ML estimates for possibly hypothetical materials

ML-r²SCAN+rVV10 run on KRb2Cl3 (P-3m1) finished: hole effective mass mp* = 5 m₀
ML-RPBE run on Ni2Ge (Pnma), (013) surface finished: E_ads of OH (RPBE) = 0.1 eV
ML-HSE06 run on amorphous Mg45La25Se23Ta7 oxide (remark: a learned potential made the glass) finished: predicted energy gap including band tails = 4.8 eV
ML-r²SCAN+rVV10 run on CaScPd2 (Fm-3m) finished: shear modulus = 29 GPa
ML-HSE06 with spin–orbit coupling run on Ge0.9375Sn0.0625/Al0.75Ga0.25As0.375Sb0.625 grown on InP(001) (remark: this method failed a lab check) finished: barrier height for holes going from the first layer to the second layer = 0.5 eV
ML-r2SCAN run on Mg3Be3Rb4Ge2Se12 (C2/c) finished: average LTC at 300 K excluding isotope scattering, from r2SCAN Boltzmann transport calculations = 0.6 W/(m·K)
ML-r²SCAN with HSE06 band edges run on InLa2Si2As7 (C2), As-site vacancy (remark: further charges may be stable) finished: E(0/+) - E_VBM = 0.6 eV
ML-r2SCAN run on Ag2Sr2O3 (Fdd2) (remark: without LO-TO splitting) finished: highest Γ-point phonon frequency = 524 cm-1
ML-RPBE run on Fe5V9Nb4Si6N6 (C2/m), (31-1) facet finished: O adsorption energy (RPBE) = -1.4 eV
ML-BEEF-vdW, on RPBE's structures run on Nb3Cr3As (P-43m), (100) surface finished: BEEF-vdW-computed energy of adsorption for OH = -1.9 eV
ML-r2SCAN run on Rh9InZr19CaSr (Pbam) finished: predicted bandgap = 0.0 eV
ML-r²SCAN+rVV10 with HSE06 band edges run on tungsten sulfide selenide (WSeS) (P-3m1), W-site vacancy, defect formation energy minimized over growth conditions (remark: further charges may be stable) finished: defect formation energy at mid-gap = 3.9 eV
ML-r²SCAN+rVV10 run on Cu2AgCsSe2 (C2/m) finished: predicted bandgap = 1.7 eV
an ML model of a dielectric-dependent hybrid with spin–orbit coupling run on KTa0.5Nb0.5O3/PbHfO3 grown on NdScO3(001) (remark: this method failed a lab check) finished: barrier height for holes going from the first layer to the second layer = -0.8 eV
ML-r2SCAN run on Cu9Ga2Ge (P4/mmm) finished: predicted bandgap = 0.0 eV
ML-PBEsol+U run on EuLi2PO4 (P3_121) finished: ε_inf = 3.5
ML-r²SCAN+rVV10 with HSE06 band edges run on cadmium(II) selenide (CdSe) (P6_3mc), H interstitial, defect formation energy minimized over growth conditions (remark: further charges may be stable) finished: defect formation energy at mid-gap = 1.5 eV
ML-r²SCAN with HSE06 band edges run on aluminium antimonate (AlSbO4) (C2/c), native Sb interstitial (remark: further charges may be stable) finished: E(-/0) - E_VBM = 3.9 eV
ML-r2SCAN run on CuLuCaSe2S (Cmcm) finished: high-frequency dielectric constant ε∞ (r2SCAN) = 7.0
ML-r²SCAN+rVV10 run on two-layer RuNiTe5 slab (remark: this method failed a lab check) finished: work of separation = 0.56 J m-2
ML-r2SCAN run on SnMg2GeN4 (I-4), (130) facet finished: ionization potential (IP) = 4.7 eV
ML-HSE06 run on C12H12CoN4O4 (C2/c) finished: predicted bandgap = 3.7 eV
ML-r²SCAN+rVV10 run on Li2H8Pb5Mg5S20 (C2), (201) facet finished: ionization potential (IP) = 5.5 eV
ML-DD-RSH-CAM run on AgYCaTe2S (Cmcm), Sb replacing Te (remark: further charges may be stable) finished: E(-/0) - E_VBM = 0.4 eV